# Estimates from a network trained on simulations for known or invented materials

zirconium(IV) nitride (space group I-43d), O_N | ML-DD-RSH-CAM (remark: further charges may be stable) | transition level above valence band (+1/0) 1.5 eV
C14H18Cl2N2Pt (space group P2_1/c), V_H | ML-DFT-HSE06 (remark: further charges may be stable) | transition level above valence band (+1/0) 0.9 eV
beryllium sulphide (space group F-43m), P_S | ML-DFT-HSE06 (remark: further charges may be stable) | transition level above valence band (+1/0) 0.5 eV
SrCH2 (space group R-3m), V_H | ML-DFT-HSE06 (remark: further charges may be stable) | transition level above valence band (+1/0) 1.4 eV
RhGeTe (space group Pbca), Mn_Te | ML-DD-RSH-CAM (remark: further charges may be stable) | transition level above valence band (+1/0) 0.1 eV
platinum(IV) sulfide (space group R-3m), F_S | ML-r²SCAN+rVV10 with HSE06 band edges (remark: further charges may be stable) | transition level above valence band (+1/0) 1.0 eV
La4N2Se3 (space group C2/c), Pr_La | ML-DFT-HSE06 (remark: further charges may be stable; 4f levels left out) | transition level above valence band (+1/0) 0.1 eV
ScVO4 (space group I41/amd), Ti on V's site | ML-DFT-HSE06 (remark: further charges may be stable) | transition level above valence band (+1/0) 0.6 eV
CsRb2At3 (space group P-3m1), Ba_Rb | ML-DFT-HSE06 (remark: further charges may be stable) | transition level above valence band (+1/0) 3.7 eV
Si2SeS3 (space group R-3m), P on Si's site | ML-DFT-HSE06 (remark: further charges may be stable) | transition level above valence band (+1/0) 1.5 eV
Nb3SN7 (space group P3m1), interstitial H | ML-r²SCAN+rVV10 with HSE06 band edges (remark: further charges may be stable) | transition level above valence band (+1/0) 1.8 eV
Sr2Y2Se5 (space group C2/m), Br_Se | ML-DFT-HSE06 (remark: further charges may be stable) | transition level above valence band (+1/0) 2.4 eV